Estimated by a model fitted to DFT

According to ML-predicted DFT-HSE06, the F_O-Be_Mg complex in rock-salt MgO has a binding energy Eb (positive if bound) for Fermi level at the valence band maximum of 0.07 eV.

According to ML-predicted DFT-HSE06, Ba on Al's site next to Ge on Al's site in α-Al2O3 [R-3c] has a binding energy Eb (positive if bound) for Ba_Al¹⁺ + Ge_Al¹⁺ → (Ba_Al–Ge_Al)²⁺ of 0.23 eV.

According to surrogate DFT-HSE06, the Naᵢ-W_Ga complex in wurtzite GaN has a binding energy Eb (positive if bound) for W_Ga³⁺ + Naᵢ¹⁺ → (W_Ga–Naᵢ)⁴⁺ of -1.37 eV.

At the estimated DFT-HSE06 level, the W_Hf-B_Hf complex in m-HfO₂ shows a binding energy Eb (positive if bound) for B_Hf¹⁻ + W_Hf¹⁻ → (B_Hf–W_Hf)²⁻ of 0.18 eV.

At the surrogate DFT-HSE06 level, the Oᵢ-Beᵢ complex in α-quartz SiO₂ [P3₂21] shows a binding energy Eb (positive if bound) for neutral pair from neutral constituents of 5.71 eV.

At the ML-DFT-HSE06 level, the W_Sn-Ba_Sn complex in tetragonal rutile SnO₂ shows a binding energy Eb (positive if bound) for neutral pair from neutral constituents of 4.8 eV.

According to ML-predicted DFT-HSE06, the Mnᵢ-Sb_Ge complex in diamond-cubic Ge has a binding energy Eb (positive if bound) for Sb_Ge¹⁺ + Mnᵢ⁰ + e⁻ → (Sb_Ge–Mnᵢ)⁰ of 0.16 eV.

According to surrogate DFT-HSE06, the Feᵢ-Coᵢ complex in w-AlN has a binding energy Eb (positive if bound) for neutral pair from neutral constituents of 0.6 eV.